Estimated by a model fitted to DFT

According to estimated HSE06, a P substitutional on Hf complexed with a Si substitutional on Hf (PHf–SiHf) in hafnium dioxide [Pca2<sub>1</sub>, no. 29] has a binding energy E<sub>b</sub> (energy cost of separating the pair) for P<sub>Hf</sub><sup>+</sup> + Si<sub>Hf</sub><sup>+</sup> + h⁺ -> (P<sub>Hf</sub>–Si<sub>Hf</sub>)<sup>3+</sup> of 0.9 eV. At the estimated HSE06 level, P on Si's site next to Pd on Si's site in diamond cubic Si [Fd-3m] shows a binding energy E<sub>b</sub> (energy cost of separating the pair) for P<sub>Si</sub><sup>+</sup> + Pd<sub>Si</sub><sup>0</sup> -> (P<sub>Si</sub>–Pd<sub>Si</sub>)<sup>+</sup> of 0.54 eV.